formula & symmetry & system & theory & remark & result \\
\hline
amorphous Ge$_{24}$Te$_{40}$Se$_{36}$ (at.%) & - & - & ML-HSE06 hybrid DFT & a learned potential made the glass & estimated E$_{gap}$ (excl. tail states) 1.66 eV \\
Sc$_2$Al$_{14}$Ni$_3$As$_7$ & P1, triclinic & - & ML-r2SCAN meta-GGA & - & formation energy per atom -0.51 eV atom⁻¹ \\
YScMoO$_6$ & P$\bar{3}$1c, trigonal & (10$\bar{1}$2) surface, from the bulk band edges & ML-r2SCAN meta-GGA & - & valence band maximum below the vacuum level 7.44 eV \\
GaAl$_3$N$_4$ & P$\bar{4}$3m, cubic & P on the N site (PN) & ML-HSE06 hybrid DFT & further charges may be stable & E(+1/0) - E$_{VBM}$ 1.01 eV \\
Sc$_3$Co & Pm$\bar{3}$n, cubic & (110) surface & ML-r2SCAN meta-GGA & - & work function φ 3.04 eV \\
amorphous Ge$_{40}$Te$_{30}$Se$_{30}$ & - & - & ML-r2SCAN meta-GGA & a learned potential made the glass & dielectric constant κ (static) 18.8 \\
HfThNbPb$_2$Au & P$\bar{3}$m1, trigonal & (10$\bar{1}$2) surface & ML-r²SCAN+rVV10 & - & work function φ 3.96 eV \\
HfI$_4$O$_{12}$ bilayer & - & - & ML-r²SCAN+rVV10 & this method failed a lab check & separation work 0.701 J m⁻² \\
amorphous Ge56Zr19Bi12Zn13 oxide & - & - & ML-r²SCAN with HSE06's shift & a learned potential made the glass; this method failed a lab check & estimated E$_{Tauc}$ 4.53 eV \\
HgCd3Se4 & Pmn21 & Ni on Cd's site, in the growth that favours it most & ML-r²SCAN+rVV10 with HSE06 band edges & further charges may be stable & formation energy with the Fermi level at midgap 0.61 eV \\
RbZnGaAs$_2$ & P1, triclinic & - & ML-r²SCAN+rVV10 & - & hole effective mass m$_h$* 0.55 m_0 \\
SmTm$_3$Te$_6$ & P2$_1$/m, monoclinic & (001) surface, from the bulk band edges & ML-r2SCAN meta-GGA & 4f levels left out & valence band maximum below the vacuum level 4.77 eV \\